Surrogate-model predictions

| Formula | Symmetry | Case | Theory | Remark | Result |
|---|---|---|---|---|---|
| diamond cubic Si | Fd-3m | Ti on Si's site next to interstitial Na | ML-predicted HSE06 hybrid DFT | - | pair binding energy (neutral defects, isolated defects minus complex) 0.18 eV |
| monoclinic ZrO2 | - | H at an interstitial site next to an In substitutional on Zr | ML-HSE06 hybrid DFT | - | pair binding energy ((In_{Zr}–H_{i}) (q = 0) from In_{Zr} (q = -1) + H_{i} (q = +1), isolated defects minus complex) 0.46 eV |
| HfO2 | Pca21 | S on O's site next to Sc on Hf's site | ML-estimated HSE06 hybrid DFT | - | pair binding energy ((S_{O}–Sc_{Hf}) (q = +3) from S_{O} (q = +4) + Sc_{Hf} (q = -1), isolated defects minus complex) 1.4 eV |
| monoclinic Ga2O3 | - | Li substitutional on Ga next to a B substitutional on Ga | ML-estimated HSE06 hybrid DFT | - | pair binding energy ((B_{Ga}–Li_{Ga}) (q = 0) from B_{Ga} (q = 0) + Li_{Ga} (q = 0), isolated defects minus complex) 0.6 eV |
| Ga1 In1 O4 Zn1 | P2/m | Be at an interstitial site next to a P substitutional on In, an ordered alloy | estimated HSE06 hybrid DFT | - | pair binding energy ((P_{In}–Be_{i}) (q = +4) from P_{In} (q = +2) + Be_{i} (q = +2), isolated defects minus complex) -0.61 eV |
| alpha-quartz SiO2 | P3221 | C on O's site next to interstitial vanadium (V, which isn't a vacancy) | ML-predicted HSE06 hybrid DFT | shallow levels aren't counted | transition level ε(+1/0) measured from the VBM 4.56 eV |
| zinc-blende GaP | F-43m | K substitutional on Ga next to a C substitutional on P | ML-estimated HSE06 hybrid DFT | shallow levels aren't counted | transition level ε(0/-1) measured from the VBM 0.33 eV |
| diamond-cubic Ge | Fd-3m | In on Ge's site next to Zn on Ge's site | ML-estimated HSE06 hybrid DFT | shallow levels aren't counted | transition level ε(-1/-2) measured from the VBM 0.33 eV |
| wurtzite AlN | - | Fe at an interstitial site next to a Sn substitutional on Al | ML-estimated HSE06 hybrid DFT | shallow levels aren't counted | transition level ε(+2/+1) measured from the VBM 2.59 eV |
| rutile GeO2 | P42/mnm | vacancy of Ge next to interstitial C | ML-predicted HSE06 hybrid DFT | - | pair binding energy ((V_{Ge}–C_{i}) (q = 0) from V_{Ge} (q = -2) + C_{i} (q = +2), isolated defects minus complex) 6.36 eV |
| Cu2O | Pn-3m | C migration by the interstitial mechanism, cuprite, charge +4 | ML-r2SCAN meta-GGA | - | migration barrier 1.06 eV |
| h-BN | P63/mmc | Cl on N's site next to La on B's site | ML-predicted HSE06 hybrid DFT | shallow levels aren't counted | transition level ε(0/-1) measured from the VBM 4.98 eV |
| C | Fd-3m | Be on C's site next to Be on C's site | ML-estimated HSE06 hybrid DFT | - | pair binding energy (Fermi energy at the valence band edge, isolated defects minus complex) 4.24 eV |
| α-Al2O3 | R-3c | Te substitutional on O next to an As substitutional on O | ML-estimated HSE06 hybrid DFT | - | pair binding energy ((As_{O}–Te_{O}) (q = +5) from As_{O} (q = +3) + Te_{O} (q = +2), isolated defects minus complex) 0.3 eV |
| zinc-blende CdTe | - | interstitial Cr diffusion, charge state +1 | ML-HSE06 hybrid DFT | - | migration barrier 0.4 eV |
| 3C-SiC | - | diffusion of C-site S via C vacancies, charge state -2 | estimated r2SCAN meta-GGA | - | migration barrier 4.29 eV |
| wurtzite GaN | - | Ni substitutional on Ga next to a Be substitutional on Ga | surrogate HSE06 hybrid DFT | shallow levels aren't counted | transition level ε(0/-1) measured from the VBM 0.71 eV |
| HfZrO4 | Pc | Si on O's site next to Sr on Hf's site, an ordered alloy | ML-estimated HSE06 hybrid DFT | shallow levels aren't counted | transition level ε(+2/0) measured from the VBM 3.13 eV |
| rock-salt TaC | - | diffusion of C-site Si via C vacancies | ML-r2SCAN meta-GGA | - | migration barrier 4.04 eV |
| rutile TiO2 | - | interstitial Sn diffusion, charge state +2 | estimated HSE06 hybrid DFT | - | migration barrier 1.37 eV |
| β-Si3N4 | P63/m | P on Si's site next to interstitial Cr | estimated HSE06 hybrid DFT | - | pair binding energy (Fermi energy at the valence band edge, isolated defects minus complex) -1.54 eV |
| zinc-blende GaSb | - | interstitial Bi diffusion, charge state +3 | ML-HSE06 hybrid DFT | - | migration barrier 1.42 eV |
| sphalerite ZnSe | - | Ta substitutional on Zn next to an In substitutional on Zn | ML-HSE06 hybrid DFT | shallow levels aren't counted | transition level ε(+2/+1) measured from the VBM 1.89 eV |
| hexagonal La2O3 | - | interstitial P diffusion, charge state +1 | surrogate HSE06 hybrid DFT | - | migration barrier 1.19 eV |